Machine-learning estimates, not calculations

## Fm-3m Co(100) on Pnma YCuS2(001)
ML-estimated r2SCAN+rVV10 results
remark: this method failed a lab check: work of separation
W_sep: 1.61 J/m2

## I4/mcm Fe2B(001) on Immm K2PtS2(001)
ML-estimated r2SCAN+rVV10 results
remark: this method failed a lab check: work of separation
W_sep: 0.34 J/m2

## orthorhombic SrBi2Ta2O9(100)/orthorhombic Pb2OClF(010) interface
ML-estimated r2SCAN+rVV10 results
W_sep: 0.8 J/m2

## B2 TmTl(110)/hexagonal MoC(11-20) interface
ML-estimated r2SCAN+rVV10 results
W_sep: 3.32 J/m2

## orthorhombic CoB(210)/B2 TbZn(100) interface
ML-estimated r2SCAN+rVV10 results
W_sep: 3.55 J/m2

## Cd(0001) on top of Ni2Si(100) (Co2Si structure)
ML-estimated r2SCAN+rVV10 results
remark: this method has passed no lab check, and failed one on pairs that react
W_sep: 1.97 J/m2

## cubic RbI(100)/tetragonal ZnSnAs2(100) interface
ML-estimated r2SCAN+rVV10 results
W_sep: 0.18 J/m2

## hexagonal NbAu2(10-10)/hexagonal MoTe2(0001) interface
ML-estimated r2SCAN+rVV10 results
remark: this method failed a lab check: work of separation
W_sep: 1.42 J/m2

## hexagonal YCu5(10-10)/trigonal TiSe2(0001) interface
ML-estimated r2SCAN+rVV10 results
W_sep: 1.98 J/m2

## I41md NbAs(101) on P-3m1 Sc2C(10-10)
ML-estimated r2SCAN+rVV10 results
W_sep: 2.57 J/m2

## tetragonal Na2HgO2(110)/cubic GeTe(110) interface
ML-estimated r2SCAN+rVV10 results
W_sep: 0.49 J/m2

## orthorhombic BiTi8O7(010)/cubic YB6(110) interface
ML-estimated r2SCAN+rVV10 results
W_sep: 2.47 J/m2

## hexagonal Ta4AlC3(0001)/tetragonal CuInSe2(110) interface
ML-estimated r2SCAN+rVV10 results
remark: this method failed a lab check: work of separation
W_sep: 2.49 J/m2

## I4/mmm In(001) on P42/mnm MoO2(001)
ML-estimated r2SCAN+rVV10 results
W_sep: 1.06 J/m2

## P4/mbm RbAlF4(100) on Pnma SrH2(001)
ML-estimated r2SCAN+rVV10 results
W_sep: 0.73 J/m2

## matlockite-type BaHCl(001)/cubic LiBr(100) interface
ML-estimated r2SCAN+rVV10 results
W_sep: 0.22 J/m2